However they are worded, all statements below give machine-learned estimates of the named method's results, not calculations or measurements. Some random noise has been added.

Note on the (v$_\text{O}$–S$_\text{i}$) defect complex in rutile tin dioxide (P4$_2$/mnm): association energy (energy released on pairing) for neutral defects with ML-HSE is about 5.2 eV.
For a system consisting of the C_Al-N_As complex in AlAs, the ML-HSE Eb (positive means attraction) for neutral defects is about 0.0 eV.
For a defect pair of Ru incorporated on the B sublattice and Pd in an interstitial position in cubic boron arsenide (F-43m), ML-HSE gives the pairing energy (neutral pair from neutral constituents, energy released on pairing) as 2.09 eV.
System: interstitial Fe next to interstitial Zr in HfO2 (Pca21); functional: ML-HSE; pair binding energy (neutral defects, energy cost of separating the pair): 0.49 eV.
As for a vacancy of Zn next to interstitial O in wurtzite ZnO (P63mc), the pairing energy (neutral defects, positive if bound) with ML-HSE comes out at 1.42 eV.
[ML-HSE] The binding energy (positive if they attract) (between neutral defects) for Nb on Ca's site next to Re on Ca's site in CaF2 (Fm-3m) is -0.4 eV.
When a Bi–Ta defect pair (Bi<sub>In</sub>–Ta<sub>i</sub>) in bixbyite indium oxide is treated with ML-HSE, the complex binding energy (energy released on pairing) for neutral pair from neutral constituents is 1.4 eV.
ML-HSE | P on Ti's site next to Si on Ti's site in tetragonal SrTiO3 (I4/mcm) | binding energy (positive if they attract) (between neutral defects) | 0.97 eV
With ML-HSE, the binding energy (positive if they attract) (between neutral defects) for the Ca<sub>Si</sub>-Sc<sub>N</sub> associate in sinoite (disilicon dinitride oxide) is 4.69 eV.
Using ML-HSE, we find that the binding energy E_b (neutral defects, > 0 is attractive) for a complex of titanium in an interstitial position and an iron atom occupying a lanthanum lattice site in hexagonal La2O3 (P-3m1, No. 164) is 4.5 eV.
This section concerns F substituting for S immediately neighbouring an adsorbed H atom in 1L-WS2, whose binding energy (separated minus paired, all defects neutral) in ML-HSE is 1.5 eV.
For Na on Mo's site next to Ti on Mo's site in 2H-MoS2 (P63/mmc), the binding energy of the complex for neutral pair from neutral constituents (energy released on pairing) at the ML-HSE level of theory is 0.0 eV.
Going by ML-HSE, the binding energy (positive if they attract) (between neutral defects) for interstitial Cl next to interstitial Zr in ceria (CeO2) (Fm-3m) should be 2.8 eV.
If ML-HSE is used for C on O's site next to P on O's site in monoclinic ZrO2 (P21/c), the resulting pair binding energy (neutral pair from neutral constituents, positive = bound) is about 2.41 eV.
The ML-HSE value of the complex binding energy (isolated defects minus complex) for neutral defects for Pt on Al's site next to interstitial vanadium in theta-Al2O3 (C2/m) is 3.75 eV.
Using ML-HSE, we find that the Eb (energy released on pairing) for neutral defects for the Zn(Al)-N(As) complex in AlAs is 0.52 eV.
We consider the nearest-neighbour configuration of the B_Mo substitutional defect and a single S adatom in 1L-MoS2 (remark: all defects neutral), for which the ML-HSE pair binding energy is 1.03 eV.
